Neural-network predictions for materials that may not exist (not first-principles results)

At the ML-DFT-r2SCAN level, the (Pd_Ca + Ca_Pd) defect complex in strontium calcium palladium arsenide Sr2CaPd3As4 (P-4m2) (charge: 0) shows an energy to exchange two nearby atoms of 0.97 eV.